Rough figures, taken from calculations and perturbed at random

compound  symmetry  system  theory  remark  result
polar orthorhombic HfO2  Pca21  magnesium–vacancy complex (Mg(Hf)–V(O))  approximate DFT-HSE06  the host may rearrange around Mg_Hf–v_O(+2)  transition level ε(2+/0) measured from the VBM 1.17 eV
Si  Fd-3m  Mn migration by the interstitial mechanism, diamond-cubic, charge 0, unpaired electrons: 3  approximate DFT-r2SCAN  The lowest form's or the saddle's largest moves, in the smaller cell and then in HSE06, add up to over 0.8 Å, so HSE06's value is less sure  migration barrier in all three dimensions 0.96 eV
4H-CSi  -  aluminum–fluorine complex (Al(Si)–F(C))  approximate DFT-HSE06  -  transition level ε(2+/0) measured from the VBM 1.68 eV
α-GaN  -  hydrogen–nitrogen complex (H(i)–N(i))  approximate DFT-HSE06  -  association energy for Fermi level in the middle of the gap (> 0 is attractive) 1.14 eV
monoclinic ZrO2  P21/c  C on O's site next to Ge on Zr's site  approximate DFT-HSE06  -  association energy for neutral pair from neutral constituents (> 0 is attractive) 2.37 eV
beta-Ga2O3  C2/m  Ca on Ga's site  approximate DFT-HSE06  -  transition level ε(+/0) measured from the VBM 0.48 eV
Ge-I  -  vacancy–hydrogen complex (V(Ge)–H(i))  approximate DFT-HSE06  at or just beyond a band edge in HSE06  transition level ε(+/0) measured from the VBM -0.05 eV
wurtzite AlN  -  hafnium–hafnium complex (Hf(Al)–Hf(Al))  approximate DFT-HSE06  -  association energy for (Hf(Al)–Hf(Al))^{0} formed from Hf(Al)^{0} + Hf(Al)^{0} (> 0 is attractive) 1.38 eV
BN  F-43m  C on B's site next to a vacancy of N  approximate DFT-HSE06  C_B–v_N(-2) can rearrange into a lower defect; the host may rearrange around C_B–v_N(-2); C_B–v_N can rearrange into a lower defect  transition level ε(0/2-) measured from the VBM 5.09 eV
alpha-Al2O3  R-3c  La on Al's site next to a vacancy of Al  approximate DFT-HSE06  La_Al–v_Al(-3) may not be converged; La_Al–v_Al can rearrange into a lower defect  transition level ε(-/3-) measured from the VBM 2.97 eV
C-type O3Y2  -  fluorine–vacancy complex (F(O)–V(O))  approximate DFT-HSE06  -  association energy for (F(O)–V(O))^{2-} formed from F(O)^{-} + V(O)^{-} (> 0 is attractive) 0.05 eV